- SiCO4 (I-4m2): ML-r2SCAN+rVV10 net magnetic moment μ 0.00 Bohr magnetons per atom